Calculated results with some random noise added

We ran approximate HSE on a Na–Y defect pair (Na_Ca–Y_Ca) in fluorite calcium fluoride and found that its E_bind (Na_Ca¹⁻ + Y_Ca¹⁺ → (Na_Ca-Y_Ca)⁰, energy released on pairing) is 0.42 eV.
We ran approximate HSE on a B–C defect pair (B_Si–C_Si) in silicon and found that its E_bind (B_Si¹⁻ + C_Si⁰ → (B_Si-C_Si)¹⁻, energy released on pairing) is -0.6 eV.
We ran approximate HSE on substitutional N on the Se site in 2H-tungsten diselenide (space group P6₃/mmc) and found that its (0/1-) thermodynamic transition level above the valence band edge is 0.09 eV.
When a Sn–F defect pair (Sn_Hf–Fᵢ) in monoclinic hafnium oxide (space group P2₁/c) is calculated with approximate HSE (remark: Sn_Hf–F_i can rearrange into a lower defect), the (0/1-) thermodynamic transition level above the valence band edge is 1.44 eV.
We ran approximate HSE on a Cd–vacancy defect pair (Cd_Ga–V_N) in gallium nitride and found that its (2+/0) thermodynamic transition level above the valence band edge is 0.69 eV.
We ran approximate r²SCAN on K hopping between interstitial positions in aluminum arsenide (q=+1) and found that its ΔE_m for 3D migration is 1.1 eV.
We ran approximate HSE on Sb hopping between interstitial positions in indium phosphide (q=+1) and found that its ΔE_m for 3D migration is 1.16 eV.
When a Ga–Y defect pair (Ga_Hf–Y_Hf) in HZO (space group Pc) (ordered alloy structure) is calculated with approximate HSE (remark: the host may rearrange around Ga_Hf–Y_Hf(0)), the E_bind (neutral pair from neutral constituents, energy released on pairing) is 0.91 eV.